Crystal; Symmetry; Functional; Valence band maximum below the vacuum level [eV]
MgAu2HfO4 (001); P2/c; ML-r²SCAN; 5.43